Estimated by a model fitted to DFT

Within estimated DFT-HSE06, a Sc_Si-Sn_Si pair in α-quartz silica is found to have an E_b for Sc_Si⁰ + Sn_Si⁰ -> (Sc_Si-Sn_Si)⁰ (positive means attraction) of 0.2 eV.